Machine-learning estimates, not calculations

body-centered cubic K(110)/orthorhombic Rh₂O₃(100) by ML-r²SCAN+rVV10 (remark: this method failed a lab check: work of separation) => work per unit area to separate the interface into two free surfaces 1.17 J/m2
Pna21 ZnSiN2(010) on P4/mmm Ca3BN3(110) by ML-r²SCAN+rVV10 => work per unit area to separate the interface into two free surfaces 1.9 J/m2
Fm-3m TiC(100) on P4132 Nb3Al2C(110) by ML-r²SCAN+rVV10 => work per unit area to separate the interface into two free surfaces 3.2 J/m2
Ti-terminated Ti₂GaC(0001)/Pd(001) interface by ML-r²SCAN+rVV10 (remark: this method has passed no lab check, and failed one on pairs that react) => reversible work per unit area to separate the interface into two free surfaces 5.74 J/m2
ε-Cu₁₅Si₄(100)/cubic CsPbF₃(100) by ML-r²SCAN+rVV10 (remark: this method failed a lab check: work of separation) => work per unit area to separate the interface into two free surfaces 0.77 J/m2
face-centered cubic Au(111)/Co2Si-type Ni₂Ge(101) by ML-r²SCAN+rVV10 => work per unit area to separate the interface into two free surfaces 2.39 J/m2
tetragonal CuAu(001)/tetragonal Ca₄As₂O(101) by ML-r²SCAN+rVV10 (remark: this method failed a lab check: work of separation) => work per unit area to separate the interface into two free surfaces 1.97 J/m2
hexagonal Nb₂GaC(0001)/cubic ScAl₃(111) by ML-r²SCAN+rVV10 => work per unit area to separate the interface into two free surfaces 3.71 J/m2
hexagonal La(0001)/cubic RbCl(100) by ML-r²SCAN+rVV10 (remark: this method failed a lab check: work of separation) => work per unit area to separate the interface into two free surfaces 0.3 J/m2
hexagonal VB₂(101̄2)/hexagonal BN(0001) by ML-r²SCAN+rVV10 (remark: this method failed a lab check: work of separation) => work per unit area to separate the interface into two free surfaces 0.81 J/m2
tetragonal Mo₃B₂(110)/cubic BP(111)B by ML-r²SCAN+rVV10 (remark: this method failed a lab check: work of separation) => work per unit area to separate the interface into two free surfaces 3.22 J/m2
3C-Ag(111)/hexagonal Na₃As(101̄0) by ML-r²SCAN+rVV10 (remark: this method failed a lab check: work of separation) => work per unit area to separate the interface into two free surfaces 0.7 J/m2
Fm-3m Ac(100) on Pm-3m YPd3(100) by ML-r²SCAN+rVV10 => work per unit area to separate the interface into two free surfaces 3.4 J/m2
orthorhombic HfGeTe₄(010)/orthorhombic ZrGeTe₄(010) by ML-r²SCAN+rVV10 => work per unit area to separate the interface into two free surfaces 0.35 J/m2
K(110) on B-ended MoB2(0001) (rhombohedral MoB2 structure) by ML-r²SCAN+rVV10 (remark: this method has passed no lab check, and failed one on pairs that react) => reversible work per unit area to separate the interface into two free surfaces 1.67 J/m2
NaCl-type ThP(100)/cubic ScAl₃(100) by ML-r²SCAN+rVV10 => work per unit area to separate the interface into two free surfaces 2.02 J/m2
monoclinic TaSe₃(001)/NaCl-type LiI(110) by ML-r²SCAN+rVV10 (remark: this method failed a lab check: work of separation) => work per unit area to separate the interface into two free surfaces 0.25 J/m2
rhombohedral Bi(011̄5)/tetragonal Mo₅Si₃(110) by ML-r²SCAN+rVV10 => work per unit area to separate the interface into two free surfaces 2.07 J/m2
tetragonal MnGa(001)/orthorhombic Ag₃Sn(100) by ML-r²SCAN+rVV10 => work per unit area to separate the interface into two free surfaces 2.53 J/m2
hexagonal Pt₂Ge(101̄1)/cubic RuSi(100) by ML-r²SCAN+rVV10 (remark: this method failed a lab check: work of separation) => work per unit area to separate the interface into two free surfaces 3.37 J/m2
P3121 GaAsO4(01-12) on P3121 GeO2(10-11) by ML-r²SCAN+rVV10 => work per unit area to separate the interface into two free surfaces 2.32 J/m2
P4/mmm BaNb7O9(001) on Fm-3m Pt(111) by ML-r²SCAN+rVV10 => work per unit area to separate the interface into two free surfaces 2.31 J/m2
wurtzite-derived Mg₂PN₃(100)/orthorhombic Y₃GaO₆(110) by ML-r²SCAN+rVV10 => work per unit area to separate the interface into two free surfaces 1.44 J/m2
orthorhombic CaH₂(011)/orthorhombic perovskite YScO₃(001) by ML-r²SCAN+rVV10 => work per unit area to separate the interface into two free surfaces 1.96 J/m2